crystal  space group  system  method  remark  result
(110) SrSnP2 surface  No. 122  from the bulk band edges  ML-HSE  -  ionization potential 4.24 eV
Fr2CaBi2PbCl12  No. 9  -  ML-r2SCAN+rVV10  -  electron effective mass m* 1.44 m₀
film of Os(0001) on V-ended V3Si(001)  -  -  ML-r2SCAN+rVV10  this method failed a lab check  work of separation 5.20 J m⁻²
Cs8SrCd2F14  No. 225  -  ML-r²SCAN  -  hole effective mass mh* 3.3 m₀
(10-10) Hf5Ge3Sn surface  No. 193  -  ML-r²SCAN  -  workfunction 4.45 eV
Rb2K2ZrPo4  No. 142  vacancy-mediated K self-diffusion, ion charge: -2, path: the easiest  ML-r2SCAN+rVV10 on a learned potential's paths  -  E_mig 0.51 eV
(21-2) MgGa2TiO6 surface  No. 2  from the bulk band edges  ML-r²SCAN  -  ionization potential 7.54 eV
Ba2Ca2Bi2Se  No. 139  -  ML-r2SCAN+rVV10  -  electron effective mass m* 0.255 m₀
non-crystalline silicon hafnium oxide (Hf/(Si+Hf) = 0.41)  -  -  ML-r2SCAN+rVV10  a learned potential made the glass  per-atom formation energy -3.23 eV per atom
LuY3O6  C2  N on O's site  ML-HSE  further charges may be stable  (0/1−) acceptor level above the valence band 2.42 eV
Tm2SnS4  No. 2  -  ML-r2SCAN+rVV10  -  shear modulus μ 30.1 GPa
Cr(110) on B-ended VB2(0001) (aluminium diboride structure)  -  -  ML-r2SCAN+rVV10  this method failed a lab check  work of separation 5.18 J m⁻²
film of Pb(001) on WO3(001)  -  -  ML-r2SCAN+rVV10  this method failed a lab check  work of separation 0.60 J m⁻²
a-SiO2/a-HfO2 interface with Sr–Li oxide interlayer (cation ratio 75:25)  -  -  ML-r²SCAN  a learned potential made the glass; this method failed a lab check; the HfO2 is largely crystalline  ΔVth -1.135 V
non-crystalline As–Sb–Te (31 at.% As, 21 at.% Sb and 48 at.% Te)  -  -  ML-r2SCAN+D3  a learned potential made the glass  ΔE_form 0.07 eV per atom
FeInAl  Pmmm  (010) surface  ML-RPBE  -  O adsorption energy (RPBE) -0.84 eV
(01-11) Rb3CdNi2F9 surface  No. 164  -  ML-r2SCAN+U  -  surface energy σ 0.57 J m⁻²
Lu5Sc  P-62m  -  ML-r²SCAN  -  shear modulus μ 35.6 GPa
(010) Zr3Co2Ag3Pd6 surface  No. 63  -  an ML model of the study of adsorption in HSE06+D4 (starting from r2SCAN's structures)  -  E_ads of OH (HSE06+D4) 0.27 eV
HfCO3  No. 62  O_i, in the growth that favours it most  ML-r2SCAN with HSE06 band edges  further charges may be stable  ΔHf (EF = E_VBM + Eg/2) 2.19 eV
Y2Pd2O7  No. 227  at 300 K  ML-r²SCAN  -  lattice thermal conductivity without isotope scattering 15.5 W m-1 K-1
CoP4O11  P21/c  -  ML-r2SCAN+U  without LO-TO splitting  maximum zone-center phonon frequency (no LO-TO splitting) 1386 cm-1
Ba2SbO2SI  No. 11  -  ML-r2SCAN+rVV10  without LO-TO splitting  maximum zone-center phonon frequency (no LO-TO splitting) 627 cm-1
Ag3Te2  C2/m  Te and Ag on each other's sites, charge: 0  ML-r²SCAN  -  defect formation energy E_form of a closely spaced antisite pair 1.54 eV
Sr3ScP3  No. 62  -  ML-HSE  -  estimated bandgap 1.97 eV
film of Fe3Ge on Si(001)  -  -  ML-r2SCAN with HSE06 band edges  this method failed a lab check  ΦBn 0.48 eV
TiN3Al4  No. 47  -  ML-r²SCAN  -  bulk modulus B 183 GPa
Ni2Fe3Sb(AsO4)6  No. 146  -  ML-r2SCAN+U  -  hole effective mass mh* 6.7 m₀
(111) Li3Cr2Bi2Te2Pt2 surface  No. 35  -  ML-GGA-PBEsol  -  surface energy σ 0.68 J m⁻²
Pd8In2Po  P4/mmm  -  ML-r²SCAN  -  ρ(300 K) 18.2 uOhm cm
bcc Ta(110)/monoclinic LaTaO4(100) junction  -  -  ML-r2SCAN+rVV10  this method failed a lab check  work of separation 1.65 J m⁻²
Pb4S(MoS3)(PS4)  No. 14  -  ML-r²SCAN  -  electron effective mass m* 2.9 m₀